Machine-learning estimates, not calculations

We ran ML-r2SCAN+rVV10 on the tetragonal InGaAs2(001) [zincblende (100)]/tetragonal BaWO4(001) interface and found that its W_sep is 0.73 J m-2.
We ran ML-r2SCAN+rVV10 on the cubic LuMg(100)/t-ZrO2(001) interface (remark: this method failed a lab check: work of separation) and found that its W_sep is 3.07 J m-2.
We ran ML-r2SCAN+rVV10 on the hexagonal MoSe2(0001)/cubic ZnTe(111)A interface and found that its W_sep is 0.26 J m-2.
We ran ML-r2SCAN+rVV10 on the monoclinic ScNbO4(010)/MoSi2-type OsAl2(001) interface and found that its W_sep is 1.79 J m-2.